Estimated by a model fitted to DFT

- tetragonal yttrium tetraboride (100) deposited on orthorhombic palladium monogermanide (011): estimated r²SCAN+rVV10 ideal work of separation (W_sep) 2.22 J/m²
- hexagonal AuSn(10-11) deposited on hexagonal BaAgSb(0001): estimated r²SCAN+rVV10 (remark: this method failed a lab check: work of separation) ideal work of separation (W_sep) 1.09 J/m²